crystal  system  theory  remark  result
amorphous Si56Ta44 oxide  -  ML-r2SCAN  a learned potential made the glass  predicted gap with tail states 4.03 eV
Ru(0001) on YF3(001) (β-YF3 structure)  -  ML-r2SCAN+rVV10 with HSE06 band edges  -  electron barrier 4.31 eV
In0.5625Al0.1875Ga0.25P/Si interface (substrate: Si(001))  -  ML-HSE06 + SOC  this method failed a lab check  hole barrier from the first layer into the second 0.02 eV
M-gadolinium orthoniobate  Cl_O  ML-HSE06  further charges may be stable  transition level above valence band (+1/0) 3.86 eV